{"compound": "monoclinic Al14 Au8 Ni2 Zr1", "space_group": "#12", "method": "ML-r2SCAN meta-GGA", "ε2^inter(1.25 eV)": 24.5}
{"compound": "monoclinic Sc1 Sr1 Te3 Zr1", "space_group": "#11", "method": "ML-r2SCAN+rVV10", "ε2^inter(1.25 eV)": 6.3}
{"compound": "Ti8Al8Fe3Ru", "space_group": "I41/amd", "method": "ML-r2SCAN meta-GGA", "ε2^inter(1.25 eV)": 37.0}
{"compound": "monoclinic Ba1 Bi1 Ge1 Pd2", "space_group": "#11", "method": "ML-r2SCAN meta-GGA", "ε2^inter(1.25 eV)": 23.7}
{"compound": "tetragonal La2 Mg1 Rh3 Zn4", "space_group": "#115", "method": "ML-r2SCAN meta-GGA", "ε2^inter(1.25 eV)": 29.4}
{"compound": "rhombohedral Ga8 Ni3 Sn2 Sr3 Ti4", "space_group": "#166", "method": "ML-r2SCAN meta-GGA", "ε2^inter(1.25 eV)": 27.8}
{"compound": "tetragonal Ir3 Rh1 Si4", "space_group": "#139", "method": "ML-r2SCAN meta-GGA", "ε2^inter(1.25 eV)": 13.8}
{"compound": "orthorhombic Pd13 Zn3", "space_group": "#38", "method": "ML-r2SCAN meta-GGA", "ε2^inter(1.25 eV)": 33.1}
{"compound": "tetragonal In1 Pd4 Sb3 Sr2", "space_group": "#115", "method": "ML-r2SCAN meta-GGA", "ε2^inter(1.25 eV)": 18.6}
{"compound": "tetragonal Cd4 S5 Y1", "space_group": "#139", "method": "ML-r2SCAN meta-GGA", "ε2^inter(1.25 eV)": 1.47}
{"compound": "tetragonal Nb2 Ni1 Rh9", "space_group": "#123", "method": "ML-r2SCAN meta-GGA", "ε2^inter(1.25 eV)": 58.8}
{"compound": "trigonal Ba9 N2 Pb3", "space_group": "#164", "method": "ML-r2SCAN meta-GGA", "ε2^inter(1.25 eV)": 9.1}
{"compound": "Al3Sn2", "space_group": "I4/mmm", "method": "ML-r2SCAN meta-GGA", "ε2^inter(1.25 eV)": 45.7}
{"compound": "hexagonal Sn3 Zr1", "space_group": "#194", "method": "ML-r2SCAN meta-GGA", "ε2^inter(1.25 eV)": 38.0}
{"compound": "tetragonal Al4 Ca2 In1 Ru3", "space_group": "#115", "method": "ML-r2SCAN meta-GGA", "ε2^inter(1.25 eV)": 29.7}
{"compound": "orthorhombic La2 Mg1 Rh2", "space_group": "#64", "method": "ML-r2SCAN meta-GGA", "ε2^inter(1.25 eV)": 24.3}
{"compound": "orthorhombic Al1 Er3 Ge1 Ho2 Yb2", "space_group": "#63", "method": "ML-r2SCAN meta-GGA", "ε2^inter(1.25 eV)": 27.1}
{"compound": "Zr4Pt2As", "space_group": "Pbca", "method": "ML-r2SCAN meta-GGA", "ε2^inter(1.25 eV)": 31.0}
{"compound": "orthorhombic Cu7 Ga7 In1 Sc3 Sn2", "space_group": "#65", "method": "ML-r2SCAN meta-GGA", "ε2^inter(1.25 eV)": 28.1}
{"compound": "tetragonal La1 Nb6 Rh1", "space_group": "#139", "method": "ML-r2SCAN meta-GGA", "ε2^inter(1.25 eV)": 45.4}
{"compound": "tetragonal Ag1 Ba8 Fe3 Sr7", "space_group": "#123", "method": "ML-r2SCAN meta-GGA", "ε2^inter(1.25 eV)": 19.2}
{"compound": "monoclinic Ni1 Pd4 Pt1", "space_group": "#12", "method": "ML-r2SCAN meta-GGA", "ε2^inter(1.25 eV)": 40.2}
{"compound": "CaMg10In2", "space_group": "Fmmm", "method": "ML-r2SCAN meta-GGA", "ε2^inter(1.25 eV)": 49.4}
{"compound": "La3Mn2Mg2P4", "space_group": "P-3m1", "method": "ML-r2SCAN meta-GGA", "ε2^inter(1.25 eV)": 10.2}
{"compound": "rhombohedral Ga6 Pd5 Pt1 Rh5 Sc1", "space_group": "#146", "method": "ML-r2SCAN meta-GGA", "ε2^inter(1.25 eV)": 27.8}
{"compound": "orthorhombic Au1 Ca1 In1 Ni1", "space_group": "#38", "method": "ML-r2SCAN meta-GGA", "ε2^inter(1.25 eV)": 25.3}
{"compound": "rhombohedral Au4 Co3 Cu9 Sr6", "space_group": "#166", "method": "ML-r2SCAN meta-GGA", "ε2^inter(1.25 eV)": 26.9}
{"compound": "trigonal Rh6 Sb1 Ta1", "space_group": "#157", "method": "ML-r2SCAN meta-GGA", "ε2^inter(1.25 eV)": 38.6}
{"compound": "orthorhombic Al5 Ca1 V3", "space_group": "#63", "method": "ML-r2SCAN meta-GGA", "ε2^inter(1.25 eV)": 27.5}
{"compound": "monoclinic Bi1 Ge1 Pt2 Sr1", "space_group": "#11", "method": "ML-r2SCAN meta-GGA", "ε2^inter(1.25 eV)": 26.1}
{"compound": "monoclinic Rh1 Sc4 Te1", "space_group": "#11", "method": "ML-r2SCAN meta-GGA", "ε2^inter(1.25 eV)": 25.6}
{"compound": "tetragonal In1 Mg14 Sn1", "space_group": "#123", "method": "ML-r2SCAN meta-GGA", "ε2^inter(1.25 eV)": 42.1}